# Output of a DFT surrogate for known or invented materials

We ran ML-r²SCAN and HSE06 on Zr(PO4)F (C2/c) and found that its static dielectric constant ε_0 is 9.5.
When Bi₂Ag₃Na₅Cs₄Sb₂ (P1̄, no. 2) is calculated with ML-hybrid DFT (HSE06), the estimated E_gap is 1.21 eV.